Machine-learning estimates, not calculations

{"compound": "4H-SiC", "space_group": "P63mc", "system": "Be on Si's site next to N on Si's site", "method": "ML-estimated HSE06", "pair binding energy at total charge -1 [eV]": 1.41}
{"compound": "monoclinic HfO2", "system": "first-neighbour pair formed by the Ba_Hf substitutional defect and a single Hf vacancy", "method": "ML-predicted HSE06", "pair binding energy at total charge -6 [eV]": -0.52}